- V₂Zn₄Ga₃Ni₂Ag₅ in No. 119: ML-r2SCAN permittivity at 633 nm (ε1) -2.7
- IrNbO₄(OH)₂ in No. 176: ML-r2SCAN+U predicted band gap with spin-orbit coupling 1.50 eV
- Ga₅AuGe in No. 123: ML-r2SCAN states at the Fermi level 0.364 per eV per atom
- Be₃Co₃₂Si₁₂O₆ in No. 61: ML-r2SCAN isochoric specific heat at 298 K 0.470 J/(g K)
- C₁₄H₁₂O₈Zn₂ in No. 88: ML-r2SCAN r2SCAN gap without the coupling 5.09 eV
- Rb5LiO2Se in P4/mmm: ML-r2SCAN+rVV10 electron mass (in the ab plane) 0.45 m_e
- V2ScSiSeS3 in Cm: ML-r2SCAN largest harvesting figure 1.48 GPa
- Al8ZnCd3Te4S12 in P-1: ML-r2SCAN+rVV10 vibrational free energy (50 K) 42.5 meV/atom
- Fr2Se3 in Cmc21: ML-r2SCAN+rVV10 hole density of states mass 5.9 m_e
- DyScIr₄C₄ in No. 123: ML-r2SCAN daylight through a 10 nm film 27.5 %
- Th₂AlPtN in No. 123: ML-r2SCAN reflectance (633 nm) 53.1 %
- Ba₈ThZr₃Zn₄S₂₀ in No. 36: ML-r2SCAN+rVV10 cohesive energy with spin-orbit coupling 5.03 eV/atom
- K3Th2Br9 in P21: ML-r2SCAN+U+rVV10 gap slope with pressure -33 meV/GPa
- Al₅InHgTe₆S₂ in No. 164: ML-r2SCAN+rVV10 volume 30.7 Å³ per atom
- ordered Cs₀.₄Na₀.₆Br in No. 12: ML-r2SCAN+rVV10 shifted to the HSE06 gap Abbe number 36.9
- KRb3Nb2Ag2Te2S6 in Fddd: ML-r2SCAN+rVV10 mean phonon frequency 153 cm-1
- Yb2Cu4B3Si in P-4m2: ML-r2SCAN interband ε2 (1.25 eV) 25.3
- β-Ga₂O₃(100) with a niobium monoxide overlayer: ML-r2SCAN with HSE06 band edges (remark: this method failed a lab check) hole barrier 3.88 eV
- LuMg₂Cu₉ in No. 63: ML-r2SCAN vibrational free energy (600 K) -156 meV/atom
- FeNi11Al4 in I4/mmm: ML-r2SCAN mean interband ε2 from 800 to 2500 nm 50.9
- ZrIr3P in I4mm: ML-r2SCAN resistivity times mean free path along worst axis 23.0 ×10⁻¹⁶ Ω m²
- Ru9Fe4Ga11 in Cm: ML-r2SCAN volume 13.6 Å³ per atom
- Sc3Ag2 in P4/nmm: ML-r2SCAN permittivity at 633 nm (ε2) 13.2
- Li₂CdCl₄ in No. 74: ML-r2SCAN + spin-orbit coupling valence spin splitting coefficient α 0.0000 eV Å